Estimates for ideal, clean interfaces

- P63/mmc Co(0001) on F-43m NiMnSb(100): ML-estimated r²SCAN+rVV10 work of separation W_sep 3.58 J m⁻²
- orthorhombic Y4C5(010) on a Td-TaIrTe4(001) substrate: ML-estimated r²SCAN+rVV10 work of separation W_sep 1.32 J m⁻²
- F-43m CdSe(110) on Ama2 Sr2GeSe4(100): ML-estimated r²SCAN+rVV10 work of separation W_sep 0.55 J m⁻²
- hexagonal Ti(10-10) on an orthorhombic Fe3Al2Si4(010) substrate: ML-estimated r²SCAN+rVV10 work of separation W_sep 4.39 J m⁻²
- monoclinic NbSe3(10-1) on a trigonal AgScSe2(0001) substrate: ML-estimated r²SCAN+rVV10 (remark: this method failed a lab check: work of separation) work of separation W_sep 0.62 J m⁻²
- orthorhombic Cu3Sn(001) on a trigonal Sb2Te(0001) substrate: ML-estimated r²SCAN+rVV10 work of separation W_sep 0.68 J m⁻²
- monoclinic TaSe3(10-1) on an orthorhombic LaOS(110) substrate: ML-estimated r²SCAN+rVV10 (remark: this method failed a lab check: work of separation) work of separation W_sep 0.41 J m⁻²
- hexagonal MoP(10-11) on a cubic ZrRu(100) substrate: ML-estimated r²SCAN+rVV10 work of separation W_sep 4.14 J m⁻²
- MAX-phase Zr2InN(0001) on a cubic Co3O4(111) substrate: ML-estimated r²SCAN+rVV10 (remark: this method failed a lab check: work of separation) work of separation W_sep 5.75 J m⁻²
- Pt-ended PtCoO2(0001) (delafossite structure) with a Ce(111) overlayer: ML-estimated r²SCAN+rVV10 (remark: this method has passed no lab check, and failed one on pairs that react) work of separation W_sep 5.64 J m⁻²
- tetragonal MnPd(110) on a cubic HgF2(110) substrate: ML-estimated r²SCAN+rVV10 (remark: this method failed a lab check: work of separation) work of separation W_sep 2.55 J m⁻²
- LaAlO3(10−14) (rhombohedral perovskite structure) with a Ni(111) overlayer: ML-estimated r²SCAN+rVV10 (remark: this method failed a lab check: a work of adhesion's change between two substrates) work of separation W_sep 1.48 J m⁻²
- hexagonal ZrB2(10-11) on a cubic MgAg(110) substrate: ML-estimated r²SCAN+rVV10 work of separation W_sep 2.51 J m⁻²
- rhombohedral Sb2Te2Se(0001) on a monoclinic ZrS3(001) substrate: ML-estimated r²SCAN+rVV10 work of separation W_sep 0.3 J m⁻²
- hexagonal Hf(0001) on a cubic TiRu(110) substrate: ML-estimated r²SCAN+rVV10 work of separation W_sep 4.72 J m⁻²
- monoclinic Ag2SiS3(10-1) on a rhombohedral Th3N4(0001) substrate: ML-estimated r²SCAN+rVV10 work of separation W_sep 0.65 J m⁻²